# Properties predicted by machine learning for real and hypothetical materials (not calculations)

La₂O₆RbV (#14) by ML-r2SCAN+U and HSE06 => electronic dielectric constant 3.99
Bi₁₂HfMoO₂₄Sn (#129) by ML-DFT-HSE06 => electronic dielectric constant 5.85
calcium heptafluorotantalate (CaTaF₇) (#11) by ML-PBE0 => electronic dielectric constant 2.27
SrCaB₅O₉Br·H₂O (#1) by ML-DFT-HSE06 => electronic dielectric constant 2.77
BaMn2OTe2 (Imm2) by ML-DFT-HSE06 => electronic dielectric constant 6.04
Li2PoO3 (Cc) by ML-r2SCAN and HSE06 => electronic dielectric constant 3.68
Ca2Te2O7 (Cm) by ML-DFT-r2SCAN => electronic dielectric constant 3.71
Ho₄Mg₃S₉ (#155) by ML-DFT-HSE06 => electronic dielectric constant 5.31
As₂Ca₂Fe₄MgO₁₅ (#2) by ML-DFT-HSE06 => electronic dielectric constant 4.59
Cd₂Hg₂O₅SSr₂ (#1) by ML-DFT-HSE06 => electronic dielectric constant 4.25
AgF₅Sn₂ (#133) by ML-DFT-r2SCAN => electronic dielectric permittivity ε_el (r2SCAN meta-GGA) 3.38
MnSc5Nb6O24 (P-1) by ML-r2SCAN and HSE06 => electronic dielectric constant 4.63
K2LiTaO4 (Pm-3n) by ML-PBE0 => electronic dielectric constant 2.44
Cs₂Sb₂Si (#72) by ML-DFT-HSE06 => electronic dielectric constant 6.03
Ba2P7Br (P21/m) by ML-r2SCAN and r2SCAN+rVV10 => electronic dielectric constant 6.18
K3Sb (Fm-3m) by ML-DFT-HSE06 => electronic dielectric constant 5.94
Er₂K₂O₁₂SiW₂ (#19) by ML-PBE0 => electronic dielectric constant 3.13
AuF₄₈In₇Nb₈ (#148) by ML-DFT-r2SCAN => electronic dielectric permittivity ε_el (r2SCAN meta-GGA) 2.63
DyPTeS3 (Cmme) by ML-r2SCAN+rVV10 and PBEsol+U => electronic dielectric constant 7.38
FeTiTaO6 (Ima2) by ML-r2SCAN+U and HSE06 => electronic dielectric constant 5.45
As₄GeS₈ (#1) by ML-DFT-r2SCAN => electronic dielectric permittivity ε_el (r2SCAN meta-GGA) 6.59
La5InS8 (I-4) by ML-r2SCAN and r2SCAN+rVV10 => electronic dielectric constant 8.2
Al2GaH9O9 (P212121) by ML-DFT-HSE06 => electronic dielectric constant 2.55
In(SeO3)F (P21/m) by ML-DFT-r2SCAN => electronic dielectric constant 3.07